Rough figures, taken from calculations and perturbed at random

approximate HSE06 predicts that a complex of germanium at a gallium site and a gallium vacancy in β-Ga2O3 in C2/m (remark: v_Ga can rearrange into a lower defect) has a binding energy associated with Ge_Ga(+1) + v_Ga(-3) → Ge_Ga–v_Ga(-2) of 1.77 eV.
approximate r2SCAN predicts that the 0 state of Ag(i) in HfO2 (polar orthorhombic, unpaired electrons: 1) has a kinetic barrier to long-range diffusion (along [0 0 1]) of 1.41 eV.
approximate HSE06 predicts that Al on the Zr site next to a Ta atom occupying a Hf site in HfZrO4 in Pc (an ordered alloy) (remark: some electrons of Al_Zr–Ta_Hf(-3) may be the host's own) has a reaction energy gain for Al_Zr(-1) + Ta_Hf(-2) → Al_Zr–Ta_Hf(-3) of -0.05 eV.
approximate HSE06 gives Mg occupying one Si site paired with substitutional Si on the C site at nearest-neighbour distance in 4H-SiC in P63mc a reaction energy gain for Mg_Si(0) + Si_C(0) → Mg_Si–Si_C(0) of 1.73 eV.
approximate HSE06 predicts that the C-on-Ga substitution and the C_Ga substitutional defect on neighbouring sites in wurtzite GaN has a binding energy in the neutral charge state of 2.41 eV.
approximate HSE06 gives Hf on Al's site next to Zn on Al's site in α-Al2O3 (remark: Hf_Al–Zn_Al(-2) is lower with its parts further apart) a binding energy of the pair in charge state -2 of -0.13 eV.
approximate HSE06 predicts that a Sn atom occupying an Al site in wurtzite AlN in P63mc has a transition level above valence band (+1/-1) of 4.36 eV.